| formula | space group | system | theory | remark | result |
|---|---|---|---|---|---|
| RaNbO3 | Pm-3m | (100) surface | ML-DFT (r2SCAN) | - | electron work function 1.75 eV |
| Ra2GdMnNbO8 | C2/m | interstitial Ra | ML-r2SCAN with HSE06 band edges | further charges may be stable | (−/0) acceptor level above the valence band 2.92 eV |
| NaI(100)/SiGe(110) | - | - | ML-r2SCAN+rVV10 with HSE06 band edges | - | valence-band edge of the film above that of the substrate -2.03 eV |
| NiAs contact to InAlP2(110) | - | - | ML-DFT (r2SCAN) | - | specific interface energy γ_i 0.83 J/m2 |
| amorphous Si22As16Se62 | - | - | ML-r2SCAN+rVV10 | a learned potential made the glass | elastic modulus 12.9 GPa |
| Y3Zr2Ti4N9 | P-6m2 | - | ML-DFT (r2SCAN) | - | bulk resistivity at room temperature 56 μΩ·cm |
| AuPb2 contact to AlGaAs2(001) | - | - | ML-DFT (r2SCAN) | - | specific interface energy γ_i 0.71 J/m2 |
| C10F14O2 | P31 | - | ML-r2SCAN+rVV10 | - | hole effective mass 10.8 m₀ |
| Cd3Ru on amorphous HfO2 | - | - | ML-DFT (r2SCAN) | a learned potential made the glass | unrelaxed work of separation 0.64 J/m2 |
| magnesium dititanate | Cmcm | Nb(Ti) | ML-hybrid DFT (HSE06) | further charges may be stable | (0/+) donor level above the valence band 4.06 eV |
| TiAsSe | Immm | - | ML-DFT (r2SCAN) | - | bulk resistivity at room temperature 45.5 μΩ·cm |
| Sn3Sc | Pm-3m | (100)-oriented surface | ML-DFT (r2SCAN) | - | electron work function 4.11 eV |